According to ML-r²SCAN, ScGa3Rh4 (No. 166) has a resistivity × MFP, worst axis of 23 ×10⁻¹⁶ Ω m². According to ML-r²SCAN, Ta8CdCuS4 (No. 2) has a resistivity × MFP, worst axis of 52 ×10⁻¹⁶ Ω m².